Values estimated by a neural network for known or invented materials (not simulated directly)

| compound | space group | theory | K0 [GPa] |
|---|---|---|---|
| Sc5GaSi3 | P-4 | ML-DFT (r2SCAN) | 88 |